Surrogate-model predictions

{"formula": "NiS(02-21) (R3m) on Ba2MgWO6(110) (Fm-3m)", "xc": "ML-estimated r²SCAN+rVV10", "remark": "this method failed a lab check: work of separation", "work of separation [J/m²]": 0.67}
{"formula": "P21/m Pt6Si5(001) on Fd-3m Ti2C(100)", "xc": "ML-estimated r²SCAN+rVV10", "work of separation [J/m²]": 3.49}
{"formula": "TaS2(0001) (P63/mmc) on AgAlSe2(110) (I-42d)", "xc": "ML-estimated r²SCAN+rVV10", "remark": "this method failed a lab check: work of separation", "work of separation [J/m²]": 0.26}
{"formula": "Ga(010)/δ-MoN-type MoN(10−11) interface", "xc": "ML-estimated r²SCAN+rVV10", "remark": "this method has passed no lab check, and failed one on pairs that react", "work of separation [J/m²]": 2.47}
{"formula": "Pt3Ge(101) (I4/mcm) on Ti3Ge(101) (I-4)", "xc": "ML-estimated r²SCAN+rVV10", "work of separation [J/m²]": 4.52}
{"formula": "LaNi2(110) (Fd-3m) on V3Sn(100) (Pm-3n)", "xc": "ML-estimated r²SCAN+rVV10", "work of separation [J/m²]": 3.34}
{"formula": "WSi2(110) (I4/mmm) on Na2O(111) (Fm-3m)", "xc": "ML-estimated r²SCAN+rVV10", "remark": "this method failed a lab check: work of separation", "work of separation [J/m²]": 0.58}
{"formula": "CaF2(111) (Fm-3m) on Dy2O2Te(101) (I4/mmm)", "xc": "ML-estimated r²SCAN+rVV10", "work of separation [J/m²]": 0.68}